Machine-learning estimates, not calculations

compound, theory, remark, work of separation [J/m²]
B2 PrHg (110) on an orthorhombic NbB (001) substrate, ML-estimated r2SCAN+rVV10, -, 2.62
cubic FeRh (100) on a tetragonal Y₂BiO₂ (103) substrate, ML-estimated r2SCAN+rVV10, -, 2.25
orthorhombic BaPd (010) on a tetragonal Nb₄O₅ (100) substrate, ML-estimated r2SCAN+rVV10, -, 1.81
R-3m B13C2(01-12) on R-3 CaPtF6(11-20), ML-estimated r2SCAN+rVV10, this method failed a lab check: work of separation, 2.29